LaMn2In in P4/mmm by ML-r2SCAN meta-GGA -> plasma energy 3.2 eV
Os(10-10) contact to SnSe2 monolayer by ML-r2SCAN+rVV10 with HSE06 band edges (remark: this method failed a lab check) -> Schottky barrier Φn 0.4 eV
TiNiO4 in Pmma, (011)-oriented surface by ML-r2SCAN+rVV10 -> surface formation energy 1.1 J/m²
interface of InAlAs (In fraction 0.3125) with AlGaSb (Al fraction 0.75), coherently strained to (001)-oriented InP by ML-HSE06 + SOC (remark: this method failed a lab check) -> barrier height for electrons going from In0.3125Al0.6875As to Al0.75Ga0.25Sb 0.1 eV
non-crystalline Ge27Sb33Te40 by ML-r2SCAN+rVV10 (remark: a learned potential made the glass) -> Young's modulus E 28 GPa
CsAlGeTe3 in P21/m, Cs vacancy (V_Cs) by ML-HSE06 hybrid DFT (remark: further charges may be stable) -> charge-state transition level (0/-) referenced to the VBM 0.1 eV
C10H10Cl2N2Si in P-1 by ML-HSE06 hybrid DFT -> estimated energy band gap 3.6 eV
Na2Sr3Gd2Sn2O10 in P21/m by ML-r2SCAN meta-GGA -> effective mass of a hole (m*h) 1.6 m0
CsLuP2O7 in P21/c, for T = 300 K by ML-r2SCAN meta-GGA -> lattice thermal conductivity κ_pure of isotopically pure material 0.8 W/m·K
As impurity in Rh at T = 700 K by ML-r2SCAN meta-GGA -> ΔG_seg at grain boundaries -0.9 eV
SrZn2As2(0001) (P-3m1) on a BN(100) (F-43m) substrate, fit 2 by ML-r2SCAN+rVV10 with HSE06 band edges -> barrier height for holes going from SrZn2As2 to BN 1.6 eV
MgCu4Zn2 in I4/mmm by ML-PBEsol + SOC -> room-temperature resistivity 7 μΩ·cm
Ba2SnO4(001) (I4/mmm)/CaTiO3(010) (Pnma) interface by ML-r2SCAN+rVV10 (remark: this method failed a lab check) -> work of separation W_sep 2.7 J/m²
K2Rb3H5 in C2/m by ML-HSE06 hybrid DFT -> estimated energy band gap 4.1 eV
FrPtIO6 in P312, (11-22)-oriented surface, from the bulk band edges by ML-r2SCAN meta-GGA -> VBM depth below vacuum 6.2 eV
HfTi2Ni4Ca2Sb in Imm2 by ML-DFT (PBEsol) -> bulk modulus B 98 GPa
ZrNbFe2NiGe in Cmc21 by ML-revTPSS -> ΔHf -0.4 eV per atom
NaGdGe2N4 in I-4, (100)-oriented surface by ML-r2SCAN meta-GGA -> VBM depth below vacuum 4.5 eV
Pnma SrIn2O4(001) on P63/mmc GaS(0001) by ML-r2SCAN+rVV10 with HSE06 band edges -> barrier height for holes going from SrIn2O4 to GaS -0.8 eV
Ta3Ru8Al3In2 in Pm-3m by ML-r2SCAN meta-GGA -> ΔHf -0.6 eV per atom
interface of GeSn (Sn fraction 0.09375) with InAlP (In fraction 0.75), coherently strained to (001)-oriented Si0.5Ge0.5 by ML-HSE06 + SOC (remark: this method failed a lab check) -> barrier height for electrons going from Ge0.90625Sn0.09375 to In0.75Al0.25P 0.2 eV
CaMgSe2 in R3m, Se-on-Ca antisite defect (Se_Ca) by ML-HSE06 hybrid DFT (remark: further charges may be stable) -> charge-state transition level (+/0) referenced to the VBM 0.8 eV
PTeN in Pca21 by ML-r2SCAN meta-GGA -> shear elastic modulus 22 GPa
ScTi5N4 in Pmmm, (113)-oriented surface by ML-r2SCAN meta-GGA -> WF 3.2 eV